ML-r²SCAN predicts that Rh3Pt3Sn2 in Pmmm, #47 has a shear modulus of elasticity of 95 GPa.

ML-PBEsol predicts that Sr8Ac7ZrOsRh7 in P-4m2 has a ρ(300 K) of 51 micro-ohm cm.